Estimated by a model fitted to DFT

{"compound": "Mo(110) on TiC(110) (rock salt structure)", "method": "ML-r²SCAN+rVV10", "remark": "this method has passed no lab check, and failed one on pairs that react", "W_sep [J m-2]": 5.23}
{"compound": "cubic Fe4N(111) on top of cubic ZrIr3(100)", "method": "ML-r²SCAN+rVV10", "W_sep [J m-2]": 5.74}
{"compound": "cubic AlAs(110) on top of rhombohedral InSe(0001)", "method": "ML-r²SCAN+rVV10", "W_sep [J m-2]": 0.17}
{"compound": "rhombohedral RbYS2(0001) on top of trigonal Ge2As2Te5(0001)", "method": "ML-r²SCAN+rVV10", "W_sep [J m-2]": 0.26}
{"compound": "tetragonal CuAl2(101) on top of orthorhombic OsP2(001)", "method": "ML-r²SCAN+rVV10", "remark": "this method failed a lab check: work of separation", "W_sep [J m-2]": 2.66}
{"compound": "orthorhombic Nb3B4(001) on top of CsCl-type TiRe(100)", "method": "ML-r²SCAN+rVV10", "W_sep [J m-2]": 5.36}
{"compound": "tetragonal Mo3B2(100) on top of tetragonal SrGa4(101)", "method": "ML-r²SCAN+rVV10", "W_sep [J m-2]": 3.28}
{"compound": "Fm-3m TiC(100) on P-4m2 InGaAs2(001) [zincblende (100)]", "method": "ML-r²SCAN+rVV10", "remark": "this method failed a lab check: work of separation", "W_sep [J m-2]": 1.03}
{"compound": "face-centered cubic Ac(111) on top of β-Co(100)", "method": "ML-r²SCAN+rVV10", "W_sep [J m-2]": 2.91}
{"compound": "tetragonal Cu2ZnGeSe4(101) on top of cubic Si(111)", "method": "ML-r²SCAN+rVV10", "W_sep [J m-2]": 1.85}
{"compound": "Fm-3m La(111) on Pnnm PtGe2(101)", "method": "ML-r²SCAN+rVV10", "W_sep [J m-2]": 2.88}
{"compound": "cubic YMg(110) on top of layered perovskite Ca3Ti2O7(100)", "method": "ML-r²SCAN+rVV10", "remark": "this method failed a lab check: work of separation", "W_sep [J m-2]": 1.14}
{"compound": "orthorhombic Pd7Se4(010) on top of orthorhombic CdP2(100)", "method": "ML-r²SCAN+rVV10", "remark": "this method failed a lab check: work of separation", "W_sep [J m-2]": 1.55}
{"compound": "Ni(111) on Y2Si2O7(111) (thortveitite structure)", "method": "ML-r²SCAN+rVV10", "remark": "this method failed a lab check: a work of adhesion's change between two substrates", "W_sep [J m-2]": 1.01}
{"compound": "P63/mmc Ti3AlC2(0001) on Fd-3m LaRh2(110)", "method": "ML-r²SCAN+rVV10", "W_sep [J m-2]": 4.15}
{"compound": "tetragonal TaRu(111) on top of tetragonal NbPd3(112)", "method": "ML-r²SCAN+rVV10", "W_sep [J m-2]": 4.19}
{"compound": "cubic ZrRu(100) on top of hexagonal Ti(10-10)", "method": "ML-r²SCAN+rVV10", "W_sep [J m-2]": 5.72}
{"compound": "orthorhombic Ag3Sn(100) on top of rhombohedral Ti5Al2C3(0001)", "method": "ML-r²SCAN+rVV10", "W_sep [J m-2]": 3.55}
{"compound": "Ce(001) on Sc-ended ScB2(11−21) (aluminium diboride structure)", "method": "ML-r²SCAN+rVV10", "remark": "this method has passed no lab check, and failed one on pairs that react", "W_sep [J m-2]": 2.17}
{"compound": "hexagonal close-packed Os(10-10) on top of cubic Ni3Ge(111)", "method": "ML-r²SCAN+rVV10", "W_sep [J m-2]": 4.79}
{"compound": "B2 HoHg(111) on top of monoclinic ZnSiO3(100)", "method": "ML-r²SCAN+rVV10", "remark": "this method failed a lab check: work of separation", "W_sep [J m-2]": 2.88}
{"compound": "rhombohedral SrSn2As2(0001) on top of monoclinic TiO(20-1)", "method": "ML-r²SCAN+rVV10", "W_sep [J m-2]": 0.94}
{"compound": "ε-Ni3N(0001) on top of hexagonal Hf5Ge3(0001)", "method": "ML-r²SCAN+rVV10", "W_sep [J m-2]": 4.59}
{"compound": "P42/mnm Ti2N(111) on P213 ZrOS(100)", "method": "ML-r²SCAN+rVV10", "remark": "this method failed a lab check: work of separation", "W_sep [J m-2]": 3.03}